| crystal | space group | system | theory | result |
|---|---|---|---|---|
| Pt4AgPd(001) surface | Cm | - | ML-RPBE | ΔE_CH3* (RPBE) 0.87 eV |
| ScWN | P4/nmm | (001) surface | ML-RPBE | hydrogen adsorption energy calculated with the RPBE functional 0.34 eV |
| BaSe3S4(0001) surface | P3 | - | an ML model of the study of adsorption in HSE06 (starting from r²SCAN+rVV10's structures) | HSE06 adsorption energy of CO -0.09 eV |
| Fe4Bi2Mo3Pt3O24(103) surface | Pnma | - | ML-RPBE | nitrogen adsorption energy calculated with the RPBE functional 1.70 eV |